Machine-learning estimates, not calculations

formula; symmetry; case; theory; result
crystalline InGaZnO4, with Ga and Zn ordered in rows; -; substitutional Sr on the In site and Sn at a site normally held by In side by side; estimated HSE06; binding energy of the complex formed via Sn_In(+1) + Sr_In(0) → Sn_In–Sr_In(+1) 0.14 eV
4H-SiC; -; nearest-neighbor pair of a Cu_i interstitial and an Al atom occupying a Si site; ML-predicted HSE06; fixed-charge binding energy (q = 0) 0.85 eV
cubic BN; -; silicon at a nitrogen site beside rhenium replacing a boron atom; surrogate HSE06; energy released by the reaction Re_B(+2) + Si_N(0) → Re_B–Si_N(+2) 1.55 eV
anatase TiO2; -; nearest-neighbour configuration of an empty Ti lattice site and the Ti monovacancy; ML-predicted HSE06; binding energy evaluated at the conduction band's bottom -0.94 eV
zinc-blende CdTe; F-43m; interstitial O and the Te monovacancy on neighbouring sites; surrogate HSE06; fixed-charge binding energy (q = +2) 0.65 eV
wurtzite GaN; -; Ni interstitial in the first coordination shell of Be at a site normally held by Ga; ML-estimated HSE06; energy gain upon Be_Ga(-1) + Ni_i(0) → Be_Ga–Ni_i(-1) 0.61 eV
germanium; -; In-on-Ge substitution and Cu at an interstitial site side by side; estimated HSE06; binding energy (positive if they attract) (In_Ge(-1) + Cu_i(+1) → In_Ge–Cu_i(0)) 0.37 eV
monoclinic ZrO2; -; Sc on the Zr site next to substitutional W on the Zr sublattice; ML-predicted HSE06; binding energy of the neutral pair 3.23 eV